Surrogate-model predictions

[ML-predicted DFT-HSE06] alpha-aluminium oxide (space group R-3c), substitutional scandium on the aluminum site neighboring copper at an interstitial site (remark: shallow levels aren't counted): transition level ε(2+/3+) measured from the VBM = 0.82 eV
[ML-predicted DFT-HSE06] ZnO (zinc monoxide), substitutional tantalum on the zinc site neighboring chlorine at an interstitial site (remark: shallow levels aren't counted): transition level ε(3+/4+) measured from the VBM = 1.33 eV
[ML-estimated DFT-HSE06] quartz (silicon(IV) oxide) (space group P3221), substitutional gallium on the silicon site neighboring substitutional niobium on the silicon site (remark: shallow levels aren't counted): transition level ε(0/+) measured from the VBM = 0.59 eV
[ML-DFT-HSE06] 2H-molybdenum(IV) sulfide, substitutional phosphorus on the sulfur site neighboring manganese at an interstitial site (remark: shallow levels aren't counted): transition level ε(0/+) measured from the VBM = 1.19 eV
[ML-DFT-HSE06] monoclinic HfZrO4 (hafnium zirconate) (space group Pc), substitutional barium on the hafnium site neighboring manganese at an interstitial site, ordered alloy (remark: shallow levels aren't counted): transition level ε(2−/−) measured from the VBM = 4.01 eV
[estimated DFT-HSE06] 4H-carborundum, substitutional arsenic on the carbon site neighboring substitutional arsenic on the silicon site (remark: shallow levels aren't counted): transition level ε(+/2+) measured from the VBM = 2.62 eV
[estimated DFT-HSE06] β-gallia, substitutional magnesium on the gallium site neighboring substitutional strontium on the gallium site (remark: shallow levels aren't counted): transition level ε(0/+) measured from the VBM = 0.7 eV
[surrogate DFT-HSE06] monoclinic zirconium oxide, substitutional gallium on the zirconium site neighboring substitutional molybdenum on the zirconium site (remark: shallow levels aren't counted): transition level ε(2+/3+) measured from the VBM = 0.17 eV